Estimates for ideal, clean interfaces

[ML-estimated r2SCAN+rVV10] film of Nb2Se3(10-1) on CuAu3(110): ideal work of separation = 1.11 J/m²
[ML-estimated r2SCAN+rVV10] film of yttrium hexaboride (111) on HoHg(111): ideal work of separation = 2.06 J/m²
[ML-estimated r2SCAN+rVV10] film of V3Ge(100) on dimolybdenum nitride (001): ideal work of separation = 3.89 J/m²
[ML-estimated r2SCAN+rVV10] film of hexagonal yttrium disilicide (11-20) on dititanium oxide (01-11): ideal work of separation = 2.08 J/m²
[ML-estimated r2SCAN+rVV10] film of tungsten carbide (11-20) on ScPd3(111): ideal work of separation = 4.21 J/m²
[ML-estimated r2SCAN+rVV10] cadmium(0001) deposited on yttrium monosilicide (010) (CrB structure) (remark: this method has passed no lab check, and failed one on pairs that react): ideal work of separation = 1.54 J/m²
[ML-estimated r2SCAN+rVV10] film of hexagonal yttrium disilicide (10-10) on molybdenum diboride (01-12): ideal work of separation = 2.87 J/m²
[ML-estimated r2SCAN+rVV10] Pm-3m Ti3AlC(100) on Ibam SiSe2(010) (remark: this method failed a lab check: work of separation): ideal work of separation = 2.15 J/m²
[ML-estimated r2SCAN+rVV10] P63/mcm Sc5Ge3(10-10) on I4/mcm CuAl2(101): ideal work of separation = 2.78 J/m²
[ML-estimated r2SCAN+rVV10] film of body-centered cubic tungsten(110) on Mo3Ge(110): ideal work of separation = 5.28 J/m²
[ML-estimated r2SCAN+rVV10] film of Y2BiO2(001) on aluminum(100): ideal work of separation = 2.2 J/m²
[ML-estimated r2SCAN+rVV10] film of calcium magnesium nitride (10-11) on holmium nitride (100): ideal work of separation = 1.52 J/m²